A fitted model's guesses:

ML-HSE predicts that a-Al$_3$Ge$_8$Se$_{10}$S$_{79}$ (remark: a learned potential made the glass) has a predicted gap without tail states of 2.9 eV.

ML-r²SCAN gives Ba2Hf5Mg3Sc3Co6 (P6/mmm) a formation energy of -0.1 eV/atom.

ML-r2SCAN+rVV10 with HSE06 band edges gives monolayer BiOBr on WSi2(110) (remark: this method failed a lab check) an electron barrier of -0.6 eV.

ML-r2SCAN+rVV10 with HSE06 band edges predicts that nitrogen substituting for tellurium in SnTe (No. 62) (remark: further charges may be stable) has a transition level above valence band (0/-1) of 0.0 eV.

ML-r²SCAN predicts that In$_4$Y$_3$Ge (No. 140) has a formation energy of -0.6 eV/atom.

ML-r²SCAN predicts that the (010) surface of Zr2GeO6 (Pnnm) has a surface energy of 1.1 J/m2.

ML-r2SCAN+rVV10 predicts that Rb2LiPS4 (P42nm) has a predicted band gap of 2.7 eV.

ML-r2SCAN+rVV10 predicts that a-Sb$_{29}$S$_{71}$ (remark: a learned potential made the glass) has a Young's modulus of 18 GPa.

an ML model of a dielectric-dependent hybrid + SOC gives β-Al1.5Ga0.5O3/β-Al1.25In0.5Ga0.25O3 on β-Al1.25Ga0.75O3(001) (remark: this method failed a lab check) an electron barrier from the first layer into the second of -1.1 eV.

ML-r²SCAN gives LaH$_6$P$_3$O$_6$ (No. 2) (at 300 K) an isotopically pure lattice thermal conductivity of 1.6 W/(m K).

ML-r²SCAN predicts that Zn$_4$Ni$_2$Ba$_3$ (No. 12) has a formation energy of -0.1 eV/atom.

an ML model of the study of adsorption in HSE06+D4 (starting from r2SCAN's structures) gives NbPS(010) (No. 71) an adsorption energy of O by HSE06+D4 of 0.5 eV.

ML-r²SCAN predicts that Ca$_2$SiRhAu (No. 8) has a plasma frequency of 3.6 eV.

ML-r2SCAN with HSE06's shift predicts that a-(TeO$_2$)$_{0.494}$(PbO)$_{0.329}$(Bi$_2$O$_3$)$_{0.094}$(Al$_2$O$_3$)$_{0.082}$ (remark: a learned potential made the glass; this method failed a lab check) has a predicted Tauc gap of 3.5 eV.

ML-r²SCAN predicts that the neutral oxygen vacancy in RhCs$_3$O$_3$ (No. 63) (O-rich) has a formation energy of 3.3 eV.

ML-r2SCAN+rVV10 with HSE06 band edges gives interstitial strontium in Bi$_2$MgSrRb$_2$ (No. 26) (in the growth that favours it most) (remark: further charges may be stable) a formation energy with Fermi level in mid gap of 1.1 eV.